Values estimated by a neural network for materials that may not exist (not calculations).

Calculations on MgSO4 [Pnma] with ML-r2SCAN+rVV10 yield a predicted band gap of 6.68 eV.
With ML-r2SCAN+rVV10, we obtain for Mn$_3$WO$_6$ [R$\bar{3}$] a bulk modulus B$_0$ of 141 GPa.
With ML-r2SCAN+rVV10, we obtain for a dilute In impurity in Ge (germanium) [R$\bar{3}$m] a solution enthalpy referenced to the pure solute element of 0.84 eV.
With ML-r2SCAN, we obtain for crystalline Hf$_3$MoN$_4$ on an a-HfO$_2$ substrate (remark: a learned potential made the glass) an unrelaxed work of adhesion of 2.45 J m⁻².
Calculations on the Ga$_{0.125}$In$_{0.875}$As/AlSb$_{0.3125}$As$_{0.6875}$ heterojunction, coherently strained to (001)-oriented AlAs$_{0.6875}$Sb$_{0.3125}$ with ML-HSE06+SOC (remark: this method failed a lab check) yield a CBO (AlAs$_{0.6875}$Sb$_{0.3125}$ relative to In$_{0.875}$Ga$_{0.125}$As) of 0.93 eV.
With ML-r2SCAN+rVV10, we obtain for Rb2Cu2PuTe4 [C2/m] a bulk modulus B$_0$ of 28.4 GPa.
Calculations on a film of LaMg$_3$(110) (Fm$\bar{3}$m) on BaMgF$_4$(010) (Cmc2$_1$) with ML-r2SCAN+rVV10 with HSE06 band edges (remark: this method failed a lab check) yield an n-type Schottky barrier of 1.73 eV.
With ML-HSE06, we obtain for Ni$_4$B$_6$O$_{13}$ [I$\bar{4}$3m] a predicted band gap of 4.33 eV.